Properties predicted by machine learning for known or invented materials (not simulated directly)

InGa6BN8 (Cm) was studied in ML-r2SCAN, where its static dielectric constant κ equals 11.4.
AlBi5Ca8 (I-4) was studied in ML-r2SCAN+rVV10, where its formation energy equals -0.91 eV per atom.
Within ML-r2SCAN, CaF12Mg3Sr2 (R-3m) is found to have a hole effective mass mh* of 10.5 m_0.
Ge7Mg24S32Sr (P-43m) was studied in ML-r2SCANh, where its estimated bandgap energy equals 2.36 eV.
K4Co3F12 (C2/m) was studied in ML-r2SCAN+U, where its average electron effective mass equals 34 m_0.
O4RuTi2 (Fd-3m) was studied in ML-PBEsol, where its formation energy equals -2.32 eV per atom.
Within ML-r2SCAN, Ba5Ga2Sn (I4/mcm) is found to have a modulus of elasticity in shear of 11.3 GPa.
The neutral v_O defect in O9Sc2Zr3 (C2/m) (O-rich limit) was studied in ML-r2SCAN, where its energy of formation equals 5.91 eV.
Within ML-r2SCAN, GaMnTa2 (1 1 2) (I4/mmm) is found to have a work function φ of 4.56 eV.
Within ML-r2SCAN, B2Ir3Mg (11-20) (P6/mmm) is found to have a work function φ of 4.73 eV.
CdK2Na2P2 (R-3m) (temperature: 300) was studied in ML-r2SCAN, where its isotope-pure κph at T = 300 K, averaged over directions (BTE, r2SCAN) equals 1.80 W m⁻¹ K⁻¹.
Bi3S6Sc (1 0 -1) (P21/m) was studied in ML-r2SCAN+rVV10, where its specific surface energy equals 0.42 J m-2.
Ge30Sb15S55 glass was studied in ML-HSE06 (remark: a learned potential made the glass), where its estimated gap without tail states equals 2.24 eV.
TiRe on InAs(110) was studied in ML-r2SCAN with HSE06 band edges (remark: this method failed a lab check), where its n-type barrier height equals -0.53 eV.
64Ta2O5·26Bi2O3·10Al2O3 glass was studied in ML-r2SCAN with HSE06's shift (remark: a learned potential made the glass; this method failed a lab check), where its estimated optical gap E_opt from Tauc extrapolation equals 4.35 eV.
Within ML-r2SCAN, O8Pb6Si (P63mc) is found to have an average linear thermal expansion coefficient at 300 K of 12.2 10⁻⁶/K.
Sn29Ga17Te39Se15 glass was studied in ML-r2SCAN+D3 (remark: a learned potential made the glass), where its energy of formation equals -0.22 eV per atom.
Within ML-HSE06, Ba2Ge3Rh2 (Cmcm) is found to have an estimated bandgap energy of 0.00 eV.
the In(110)/hexagonal Si3N4(0001) interface was studied in ML-r2SCAN+rVV10 (remark: this method failed a lab check), where its interface separation energy equals 1.76 J m-2.
Mg2NaNdSe4 (P1) was studied in ML-r2SCAN+rVV10 (remark: 4f levels left out), where its estimated bandgap energy equals 2.14 eV.
Sc2C(0001) on an Y2Si2O7(110) substrate was studied in ML-r2SCAN+rVV10 with HSE06 band edges (remark: this method failed a lab check), where its n-type barrier height equals 1.04 eV.
P63/mmc C(0001) on R-3 ZnPtF6(12-32) was studied in ML-r2SCAN+rVV10 (remark: this method failed a lab check), where its interface separation energy equals 0.28 J m-2.
dysprosium cobaltite (Fd-3m) was studied in ML-r2SCAN+U, where its average electron effective mass equals 0.84 m_0.
AsLaNi2P (1 0 2) (P4/nmm) was studied in ML-r2SCAN, where its specific surface energy equals 1.10 J m-2.